Estimated by a model fitted to DFT

Calculations on the I-42d cadmium germanium arsenide (100)/P3121 tellurium(10-10) interface with ML-predicted r2SCAN+rVV10 yield a W_sep of 0.6 J m⁻².